Estimates for ideal, clean interfaces

compound, method, remark, result
film of cubic LuMg(110) on tetragonal NbPd₃(101), estimated r2SCAN+rVV10, -, work of separation per unit area 3.63 J m⁻²
film of hexagonal Zr₅Al₃C(101̄0) on tetragonal lanthanum copper oxysulfide (001), estimated r2SCAN+rVV10, this method failed a lab check: work of separation, work of separation per unit area 2.48 J m⁻²
film of L21 Co₂FeAl(110) on β-W(110), estimated r2SCAN+rVV10, -, work of separation per unit area 4.69 J m⁻²
film of B1 potassium iodide (110) on monoclinic titanium trisulfide (101̄), estimated r2SCAN+rVV10, -, work of separation per unit area 0.27 J m⁻²
film of D8m pentavanadium trisilicide (110) on B2 ErMg(110), estimated r2SCAN+rVV10, -, work of separation per unit area 3.05 J m⁻²
film of hexagonal dihafnium sulfide (0001) on cubic holmium monotelluride (100), estimated r2SCAN+rVV10, -, work of separation per unit area 2.11 J m⁻²
P6/mmm NbB2(11-20) on I41/amd Sn(100), estimated r2SCAN+rVV10, -, work of separation per unit area 2.02 J m⁻²
P42/mmc PtS(101) on Pnma TlF3(010), estimated r2SCAN+rVV10, -, work of separation per unit area 0.85 J m⁻²
Cmc21 Bi2GeO5(100) on P-43m Cu3VSe4(100), estimated r2SCAN+rVV10, -, work of separation per unit area 0.62 J m⁻²
film of hexagonal dihafnium sulfide (0001) on hexagonal Ta₅N₆(0001), estimated r2SCAN+rVV10, -, work of separation per unit area 2.7 J m⁻²
nickel monoaluminide (110) in contact with bismuth oxychloride (001), estimated r2SCAN+rVV10, this method failed a lab check: a work of adhesion's change between two substrates, interface separation energy 0.28 J m⁻²
Cmcm TiSi2(010) on P-3m1 CaZn2As2(0001), estimated r2SCAN+rVV10, this method failed a lab check: work of separation, work of separation per unit area 2.05 J m⁻²
film of hexagonal lanthanum(0001) on CaCu5-type YCo₅(0001), estimated r2SCAN+rVV10, -, work of separation per unit area 3.57 J m⁻²
film of orthorhombic yttrium monosilicide (001) on hexagonal tungsten mononitride (0001), estimated r2SCAN+rVV10, -, work of separation per unit area 3.69 J m⁻²
film of orthorhombic platinum silicide (101) on trigonal GST(0001), estimated r2SCAN+rVV10, this method failed a lab check: work of separation, work of separation per unit area 0.93 J m⁻²
Pm-3m TmAu(110) on Immm Nb3B4(101), estimated r2SCAN+rVV10, -, work of separation per unit area 3.2 J m⁻²
film of cubic V₃Sb(100) on 1T-PdTe₂(0001), estimated r2SCAN+rVV10, -, work of separation per unit area 2.42 J m⁻²
Pm-3m Ni3Ge(110) on C2/m SrBi2O4(100), estimated r2SCAN+rVV10, this method failed a lab check: work of separation, work of separation per unit area 1.45 J m⁻²
film of δ-UO₃(100) on tetragonal InGaAs₂(001) [zincblende (100)], estimated r2SCAN+rVV10, -, work of separation per unit area 0.84 J m⁻²
film of β′-TaRu(110) on tetragonal tantalum arsenide (001), estimated r2SCAN+rVV10, -, work of separation per unit area 5.3 J m⁻²
Fm-3m Fe3Al(110) on P63/mmc InGaO3(0001), estimated r2SCAN+rVV10, this method failed a lab check: work of separation, work of separation per unit area 2.47 J m⁻²
film of hexagonal nickel antimonide (0001) on rhombohedral yttrium oxyfluoride (0001), estimated r2SCAN+rVV10, this method failed a lab check: work of separation, work of separation per unit area 1.14 J m⁻²
film of cubic vanadium nitride (100) on α-Pt₂Si(112), estimated r2SCAN+rVV10, -, work of separation per unit area 1.61 J m⁻²
Pa-3 PtAs2(100) on F-43m TiNiSn(110), estimated r2SCAN+rVV10, -, work of separation per unit area 2.6 J m⁻²
film of anti-Ruddlesden-Popper Ca₄P₂O(101) on tetragonal copper indium diselenide (110), estimated r2SCAN+rVV10, -, work of separation per unit area 0.83 J m⁻²
film of hexagonal hafnium(101̄1) on cubic aluminum antimonide (100), estimated r2SCAN+rVV10, this method failed a lab check: work of separation, work of separation per unit area 2.51 J m⁻²
Fm-3m Ni(100) on Pm-3m CoGa(110), estimated r2SCAN+rVV10, -, work of separation per unit area 4.01 J m⁻²
Pm-3n Nb3Ge(100) on Fm-3m CaO(100), estimated r2SCAN+rVV10, this method failed a lab check: work of separation, work of separation per unit area 1.35 J m⁻²
film of AlB2-type ytterbium disilicide (112̄0) on trigonal discandium carbide (011̄1), estimated r2SCAN+rVV10, -, work of separation per unit area 1.89 J m⁻²
P42/mnm IrO2(110) on P21/c Ag2SiS3(001), estimated r2SCAN+rVV10, this method failed a lab check: work of separation, work of separation per unit area 0.86 J m⁻²
film of bcc cesium(110) on rhombohedral KErS₂(101̄4), estimated r2SCAN+rVV10, this method failed a lab check: work of separation, work of separation per unit area 0.56 J m⁻²
film of cubic barium fluoride (111) on cubic gallium phosphide (110), estimated r2SCAN+rVV10, -, work of separation per unit area 0.63 J m⁻²